These calculated values have been blurred a little, so none is exact

crystal & space group & case & theory & remark & result \\
\hline
hexagonal La2O3 & - & diffusion of interstitial Ca, doubly positive & approximate r²SCAN & - & migration barrier in the (0 0 1) plane 1.47 eV \\
β-Ga2O3 & - & diffusion of interstitial Ta, triply positive & approximate r²SCAN & In r2SCAN a form with the displaced host atom further from the guest, or the host further rearranged, lies up to 0.5 eV below the lowest compact form & migration energy barrier along the [0 0 1] direction 0.74 eV \\
CdTe & - & diffusion of interstitial vanadium, doubly positive, unpaired electrons: 3 & approximate r²SCAN & The search reached its limit of time before it had tried every likely hop, so a lower path is likelier than usual; By the program's test, r2SCAN's top is a crossing of two electronic states, and not a smooth saddle & energy barrier for three-dimensional migration 0.88 eV \\
fluorite-type CaF2 & - & vacancy-assisted diffusion of substitutional Ti on Ca sites, net charge 0 & approximate r²SCAN & - & energy barrier for three-dimensional migration 1.3 eV \\
Ge & - & diffusion of interstitial In, singly positive & approximate r²SCAN & - & energy barrier for three-dimensional migration 1.37 eV \\
SnO2 & P42/mnm & Hf migration by the interstitial mechanism, rutile, charge +4 & approximate r²SCAN & - & migration energy barrier along the [0 0 1] direction 0.7 eV \\
C & Fd-3m & As migration by the vacancy mechanism, diamond-cubic, on C's site, paired with a vacancy of C, charge -1 & approximate HSE06 & r2SCAN's barrier changed by -0.77 eV from the smaller supercell to the larger, so it may not be converged in the cell's size & energy barrier for three-dimensional migration 8.32 eV \\
bixbyite In2O3 & - & diffusion of interstitial Mo, triply positive, unpaired electrons: 3 & approximate r²SCAN & At the lowest form or the saddle a carrier is only weakly bound, and spreads over much of the supercell & energy barrier for three-dimensional migration 2.09 eV \\
monoclinic HfO2 & - & vacancy-assisted diffusion of substitutional S on O sites, net charge 0 & approximate r²SCAN & - & migration barrier in the (1 0 0) plane 3.08 eV \\
InP & - & vacancy-assisted diffusion of substitutional B on In sites, triply negative & approximate r²SCAN & - & energy barrier for three-dimensional migration 2.95 eV \\
SiC & P63mc & O migration by the interstitial mechanism, 4H, charge 0 & approximate HSE06 & - & migration barrier in the (0 0 1) plane 3.07 eV \\
zinc-blende AsB & - & diffusion of interstitial C, net charge 0, unpaired electrons: 2 & approximate HSE06 & If the spin changes on the way, to 0 unpaired electrons, the barrier in r2SCAN could be as low as 0.84 eV; If the spin changes on the way, to 0 unpaired electrons, the barrier in HSE06 could be as low as 0.78 eV & energy barrier for three-dimensional migration 0.7 eV \\
AsGa & - & diffusion of interstitial Ti, singly positive, unpaired electrons: 3 & approximate r²SCAN & - & energy barrier for three-dimensional migration 1.33 eV \\
tetragonal O3SrTi & - & diffusion of interstitial Be, doubly positive & approximate HSE06 & - & energy barrier for three-dimensional migration 1.49 eV \\
hexagonal BN & - & diffusion of interstitial Ga, singly positive & approximate HSE06 & - & migration barrier in the (0 0 1) plane 0.26 eV \\
TiO2 & I41/amd & Ag migration by the interstitial mechanism, anatase, charge +1 & approximate HSE06 & - & energy barrier for three-dimensional migration 1 eV \\
Rh & - & vacancy-assisted diffusion of substitutional Mg on Rh sites & approximate r²SCAN & - & energy barrier for three-dimensional migration 1.96 eV \\
GaP & - & diffusion of interstitial Be, doubly positive & approximate r²SCAN & - & energy barrier for three-dimensional migration 1.08 eV \\
θ-Al2O3 & - & vacancy-assisted diffusion of substitutional N on O sites, singly positive & approximate r²SCAN & - & migration energy barrier along the [0 1 0] direction 2.87 eV \\
SnO & P4/nmm & C migration by the interstitial mechanism, tetragonal, charge -2 & approximate HSE06 & In r2SCAN a form with the displaced host atom further from the guest, or the host further rearranged, lies up to 0.8 eV below the lowest compact form & migration barrier in the (0 0 1) plane 1.44 eV \\
bixbyite O3Y2 & - & vacancy-assisted diffusion of substitutional Mg on Y sites, net charge -4 & approximate r²SCAN & The guest and the vacancy have formal charges of one sign, so they may repel, and be kept together only by the definition & energy barrier for three-dimensional migration 2.69 eV \\
GaN & - & diffusion of interstitial Hf, net charge +4 & approximate r²SCAN & In r2SCAN a form with the displaced host atom further from the guest, or the host further rearranged, lies up to 0.2 eV below the lowest compact form & migration barrier in the (0 0 1) plane 2.09 eV \\
Si & - & diffusion of interstitial Zr, net charge 0, unpaired electrons: 2 & approximate r²SCAN & At the lowest form or the saddle a carrier is only weakly bound, and spreads over much of the supercell & energy barrier for three-dimensional migration 2.51 eV \\
α-quartz GeO2 & - & diffusion of interstitial Zn, doubly positive & approximate r²SCAN & - & migration energy barrier along the [0 0 1] direction 0.08 eV \\